Task: estimate the ML-DFT (r2SCAN) result for Zn4Ga5Al2 in C2/m, #12.
Answer: plasma frequency ω_p 7.4 eV

Task: estimate the ML-r2SCAN+rVV10 with HSE06 band edges result for lithium on the strontium site (Li_Sr) in Sr2GeSe4 in Ama2, #40 (under the most favorable growth conditions for the defect) (remark: further charges may be stable).
Answer: formation energy with the Fermi level at midgap 0.3 eV

Q: What does ML-DFT (r2SCAN) give for the Er3Si5/3C-SiC(100) interface?
A: The interface energy is 1.7 J m⁻².

Q: What does ML-r2SCAN with HSE06 band edges give for the iron self-interstitial (Fe_i) in LiFeO in I4/mmm, #139 (remark: further charges may be stable)?
A: The transition level ε(0/-) measured from the VBM is 1.8 eV.

Task: estimate the ML-r2SCAN+rVV10 result for cubic Fe(110) on cubic VH2(111), fit 2 (remark: this method failed a lab check).
Answer: work of separation 3.5 J m⁻²

Task: estimate the ML-r2SCAN+rVV10 result for a neutral selenium-site vacancy (V_Se) in Sr4Sc7HfZr4AsSe23 in P1, #1 (Se-rich).
Answer: E_f 3.8 eV

Q: What does ML-r2SCAN+rVV10 with HSE06 band edges give for Ce vacancy in RbCeAlWS8 in P321 (remark: further charges may be stable)?
A: The transition level ε(0/-) measured from the VBM is 0.8 eV.

Task: estimate the ML-r2SCAN+rVV10 with HSE06 band edges result for CsCl-type TmTl(110) on a TiO2(112) [I41/amd] substrate (remark: this method failed a lab check; 4f levels left out).
Answer: electron injection barrier 0.1 eV

Task: estimate the ML-DFT (r2SCAN) result for Ti4AlCN2 in P63/mmc, #194.
Answer: estimated E_g 0.0 eV

Q: What does ML-r2SCAN+rVV10 with HSE06 band edges give for an ilmenite-type CaSnO3(0001)/hexagonal BeO(0001)A junction?
A: The valence band lineup (CaSnO3 measured from BeO) is -0.5 eV.

Q: What does ML-r2SCAN+rVV10 give for 1L BiOI/AuAl2(111)?
A: The unrelaxed separation energy per unit area is 0.3 J m⁻².

Task: estimate the ML-hybrid DFT (HSE06) result for phosphorus at a substitutional site (P_Se) in Se in P3121, #152 (remark: further charges may be stable).
Answer: transition level ε(0/-) measured from the VBM 0.6 eV

Q: What does ML-DFT (r2SCAN) give for a dilute solid solution of aluminum in V in Im-3m, #229?
A: The solution energy relative to the elemental solute is -0.7 eV.

Q: What does ML-DFT (r2SCAN) give for the VSn2/AlGaN2(000-1) interface?
A: The interface energy is 1.6 J m⁻².

Task: estimate the ML-DFT (r2SCAN) result for a neutral silicon-site vacancy (V_Si) in Ca12Al3Si8Ni4Ag9 in P4/mmm, #123 (Si-rich).
Answer: E_f 1.9 eV

Q: What does ML-r2SCAN+rVV10 with HSE06 band edges give for the carbon interstitial (C_i) in cubic AlSb (under the most favorable growth conditions for the defect) (remark: further charges may be stable)?
A: The formation energy with the Fermi level at midgap is 4.0 eV.